1. Pd3NiTe4 (P-43m, #215): ML-r2SCAN+rVV10 ΔE_f -0.2 eV atom⁻¹
2. Fr3AlH6 (Fm-3m, #225): ML-HSE06 estimated band gap 3.1 eV
3. P63cm yttrium indium oxide (11-20) deposited on P63mc cadmium selenide (0001)A, lattice match 2: ML-r2SCAN+rVV10 with HSE06 band edges barrier height for holes going from YInO3 to CdSe -1.6 eV
4. BaBeV2GePb2O11 (P-1, #2): ML-HSE06, on the structure from r2SCAN ε_∞ 3.8
5. Ra2LaMoO6(010) slab (C2/m, #12): ML-RPBE E_ads(Cl) from RPBE -2.1 eV
6. amorphous zinc indium aluminum gallium oxide (Zn0.49In0.32Al0.13Ga0.06O1.255): ML-r2SCAN+rVV10 (remark: a learned potential made the glass) density 5.7 g/cm3
7. CrMn2(MoO4)3 (P-1): ML-r2SCAN+U shear modulus μ 52 GPa
8. RbCuMo2O8 (P-3, #147), substitutional rhenium on the molybdenum site: ML-r2SCAN with HSE06 band edges (remark: further charges may be stable) trap level E_t − E_v (+/0) 2.0 eV
9. a-Se-Ga-S (12 at.% Ga and 12 at.% S, balance Se): ML-r2SCAN+rVV10 (remark: a learned potential made the glass) density 4.1 g/cm3
10. BaAs5Si12 (C2/m, #12): ML-r2SCAN estimated band gap 0.0 eV
11. Rh6Sn5 (C2/c): ML-r2SCAN shear modulus μ 58 GPa
12. MgIrAl2 (Fm-3m, #225): ML-r2SCAN ΔE_f -0.6 eV atom⁻¹